Crystal, Functional, Remark, Result
In0.125Al0.3125Ga0.5625As/Al0.5625Ga0.4375As on Al0.375Ga0.625As(001), ML-HSE06+SOC, this method failed a lab check, CBM of Al0.5625Ga0.4375As relative to In0.125Al0.3125Ga0.5625As 0.18 eV
"AlGaN (Al content 56.25%)/In0.1875Al0.6875Ga0.125N heterostructure, strained to GaN (0001)", ML-HSE06+SOC, this method failed a lab check, CBM of In0.1875Al0.6875Ga0.125N relative to Al0.5625Ga0.4375N -0.45 eV
"AlP/In0.4375Al0.375Ga0.1875P heterostructure, strained to GaAs (001)", ML-HSE06+SOC, this method failed a lab check, CBM of In0.4375Al0.375Ga0.1875P relative to AlP 0.47 eV
"In0.25Al0.1875Ga0.5625As/AlAsP (P content 87.5%) heterostructure, strained to InP (001)", ML-HSE06+SOC, this method failed a lab check, CBM of AlAs0.125P0.875 relative to In0.25Al0.1875Ga0.5625As 0.00 eV
"GeSn (Sn content 3.125%)/Al0.6875Ga0.3125As0.25P0.75 heterostructure, strained to GaAs (001)", ML-HSE06+SOC, this method failed a lab check, CBM of Al0.6875Ga0.3125As0.25P0.75 relative to Ge0.96875Sn0.03125 -0.14 eV
"InGaAs (In content 62.5%)/GaAsSb (Sb content 12.5%) heterostructure, strained to GaSb (001)", ML-HSE06+SOC, this method failed a lab check, CBM of GaAs0.875Sb0.125 relative to In0.625Ga0.375As 0.16 eV
"Al0.0625Ga0.9375As0.5Sb0.5/In0.625Al0.375As0.4375P0.5625 heterostructure, strained to InP (001)", ML-HSE06+SOC, this method failed a lab check, CBM of In0.625Al0.375As0.4375P0.5625 relative to Al0.0625Ga0.9375As0.5Sb0.5 0.07 eV
"GaPSb (Sb content 43.75%)/InGaP (In content 25%) heterostructure, strained to GaAs (110)", ML-HSE06+SOC, this method failed a lab check, CBM of In0.25Ga0.75P relative to GaP0.5625Sb0.4375 0.02 eV
"AlAs/Al0.5625Ga0.4375As0.5625P0.4375 heterostructure, strained to GaAs (001)", ML-HSE06+SOC, this method failed a lab check, CBM of Al0.5625Ga0.4375As0.5625P0.4375 relative to AlAs 0.02 eV
"SiGe (Ge content 34.375%)/SiGe (Ge content 28.125%) heterostructure, strained to Si0.71875Ge0.28125 (001)", ML-HSE06+SOC, this method failed a lab check, CBM of Si0.71875Ge0.28125 relative to Si0.65625Ge0.34375 -0.04 eV
"GaAsSb (Sb content 31.25%)/AlAsSb (Sb content 25%) heterostructure, strained to AlAs0.875Sb0.125 (110)", ML-HSE06+SOC, this method failed a lab check, CBM of AlAs0.75Sb0.25 relative to GaAs0.6875Sb0.3125 0.06 eV
CdS0.375Se0.5625Te0.0625/Cd0.625Mg0.375Se0.9375Te0.0625 on GaSb(001), ML-HSE06+SOC, this method failed a lab check, CBM of Cd0.625Mg0.375Se0.9375Te0.0625 relative to CdS0.375Se0.5625Te0.0625 0.39 eV
"Zn0.625Cd0.375S0.5Se0.5/In0.125Al0.1875Ga0.6875As heterostructure, strained to GaAs (110)", ML-HSE06+SOC, this method failed a lab check, CBM of In0.125Al0.1875Ga0.6875As relative to Zn0.625Cd0.375S0.5Se0.5 0.30 eV
"InAlAs (In content 75%)/In0.125Ga0.875As0.25Sb0.75 heterostructure, strained to GaSb (001)", ML-HSE06+SOC, this method failed a lab check, CBM of In0.125Ga0.875As0.25Sb0.75 relative to In0.75Al0.25As 0.25 eV
"InAsSb (Sb content 50%)/AlSb heterostructure, strained to GaSb (001)", ML-HSE06+SOC, this method failed a lab check, CBM of AlSb relative to InAs0.5Sb0.5 1.11 eV
"GaSb/In0.5625Al0.4375As0.6875Sb0.3125 heterostructure, strained to ZnTe (001)", ML-HSE06+SOC, this method failed a lab check, CBM of In0.5625Al0.4375As0.6875Sb0.3125 relative to GaSb -0.29 eV
"CdS/Ge heterostructure, strained to Ge (110)", ML-HSE06+SOC, this method failed a lab check, CBM of Ge relative to CdS 0.45 eV
"ZnCdSe (Zn content 37.5%)/InAs heterostructure, strained to InP (110)", ML-HSE06+SOC, this method failed a lab check, CBM of InAs relative to Zn0.375Cd0.625Se -0.28 eV
"InAlSb (In content 37.5%)/In0.6875Al0.3125As0.8125Sb0.1875 heterostructure, strained to GaSb (001)", ML-HSE06+SOC, this method failed a lab check, CBM of In0.6875Al0.3125As0.8125Sb0.1875 relative to In0.375Al0.625Sb -0.98 eV
"In0.1875Ga0.8125As0.5625P0.4375/In0.8125Ga0.1875As0.0625P0.9375 heterostructure, strained to InP (001)", ML-HSE06+SOC, this method failed a lab check, CBM of In0.8125Ga0.1875As0.0625P0.9375 relative to In0.1875Ga0.8125As0.5625P0.4375 0.00 eV
"In0.75Al0.25As0.625P0.375/Hg0.5Zn0.5S0.3125Se0.6875 heterostructure, strained to InP (001)", ML-HSE06+SOC, this method failed a lab check, CBM of Hg0.5Zn0.5S0.3125Se0.6875 relative to In0.75Al0.25As0.625P0.375 -0.61 eV
"ZnSe/CdMgSe (Cd content 68.75%) heterostructure, strained to Zn0.5Cd0.5Se (001)", ML-HSE06+SOC, this method failed a lab check, CBM of Cd0.6875Mg0.3125Se relative to ZnSe -0.37 eV
"In0.0625Ge0.9375/Ge heterostructure, strained to Si0.34375Ge0.625Sn0.03125 (001)", ML-HSE06+SOC, this method failed a lab check, CBM of Ge relative to In0.0625Ge0.9375 0.07 eV
"AlAs/AlGaSb (Al content 68.75%) heterostructure, strained to GaSb (001)", ML-HSE06+SOC, this method failed a lab check, CBM of Al0.6875Ga0.3125Sb relative to AlAs 0.68 eV